Estimated by a model fitted to DFT

monoclinic ZrO2, Si interstitial carrying total charge 0 / surrogate r2SCAN / diffusion barrier: 2.27 eV